Approximate values from a learned model for materials that may not exist (not calculations)

With ML-DFT-r2SCAN, we obtain for SnGa2Rh (#63) a Drude plasma energy ħΩ_p of 4.61 eV.

With an ML model of a learned potential, we obtain for amorphous Ge69Mg31 oxide a density ρ of 3.45 g/cc.

Calculations on a single Ag ↔ Mn site swap in Pt2OsAgMnLa4 (#3) (charge: 0) with ML-DFT-r2SCAN yield an E_f (close antisite pair) of -0.05 eV.

Calculations on non-crystalline gallium-silicon-selenium-sulfur (13 at.% Ga, 5 at.% Si, 27 at.% Se and 55 at.% S) with an ML model of a learned potential yield a density ρ of 2.91 g/cc.

Calculations on Au3SrBa (#194) with ML-DFT-r2SCAN yield an average linear thermal expansion coefficient at 300 K of 18.3 ×10⁻⁶ K⁻¹.

Calculations on Al replacing Si (Al_Si) in Ba2Si3O8 (#4) with ML-r2SCAN with HSE06 band edges (remark: further charges may be stable) yield an acceptor ionization energy (0/-1) of 1.30 eV.

With an ML model of a dielectric-dependent hybrid + SOC, we obtain for the CaZrO3–La0.5Y0.5Ga0.25Sc0.75O3 heterointerface on PbHf0.75Sn0.25O3(001) (remark: this method failed a lab check) a conduction band offset (La0.5Y0.5Ga0.25Sc0.75O3 relative to CaZrO3) of 0.58 eV.

Calculations on the (10-1) surface of Sr2PtP (P21/m) with ML-RPBE yield a CO adsorption energy using the revised PBE functional of Hammer, Hansen and Nørskov of -1.31 eV.

With ML-DFT-r2SCAN, we obtain for the (11-1) surface of Au3VOSe3 (Cm) a γ_surf of 0.20 J/m^2.

With ML-DFT-r2SCAN, we obtain for Co10Fe3GeB6 (#15) a ρ(300 K) of 49 μΩ·cm.

Calculations on TbSb3Te6 (#11) with ML-DFT-HSE06 (remark: 4f levels left out) yield an estimated bandgap energy of 0.67 eV.

With ML-r2SCAN+rVV10 with HSE06 band edges, we obtain for O replacing P (O_P) in Al2CaBa2P4 (#12) (remark: further charges may be stable) a transition level ε(+1/0) measured from the VBM of 1.01 eV.

Calculations on a W3Sr electrode on ZrO2 with ML-DFT-r2SCAN (remark: a learned potential made the glass; this method failed a lab check) yield an effective work function of the metal on the dielectric of 3.53 eV.

With ML-DFT-r2SCAN, we obtain for the Al3Sc7Th2(20-1) surface (#10) an electron work function of 3.45 eV.

With ML-DFT-r2SCAN, we obtain for non-crystalline Al-La-Si-O (cation ratio Al:La:Si = 62:23:15) (remark: a learned potential made the glass) a form. energy of -3.27 eV atom⁻¹.

Calculations on VNbZnO6 (#123) with ML-DFT-r2SCAN yield an estimated bandgap energy of 1.16 eV.

Calculations on N replacing O (N_O) in MgGe2O5 (#2) (in the growth that favours it most) with ML-r2SCAN with HSE06 band edges (remark: further charges may be stable) yield a defect formation energy at mid-gap of 2.67 eV.

With ML-DFT-r2SCAN, we obtain for the ScNi2Ga/ZnS (001) metal-semiconductor junction a specific interface energy γi of -0.52 J/m^2.

Calculations on Ag2SrRb8H4Cl16 (#164) with ML-DFT-HSE06 yield an optical dielectric constant of 2.43.

Calculations on Zr6N7 (Cmcm) with ML-DFT-r2SCAN yield a G-modulus of 137 GPa.

Calculations on Ir4Co3Cr3 (#15) with ML-DFT-r2SCAN yield a Drude plasma energy ħΩ_p of 3.05 eV.

With ML-r2SCAN+rVV10, we obtain for TbAsO3 (#14) a G-modulus of 55 GPa.

With ML-RPBE, we obtain for the (100) surface of PdHg2 (P4/mmm) a CH3 adsorption energy using the revised PBE functional of Hammer, Hansen and Nørskov of 1.40 eV.

Calculations on RhTi5 (#65) with ML-DFT-r2SCAN yield an estimated bandgap energy of 0.00 eV.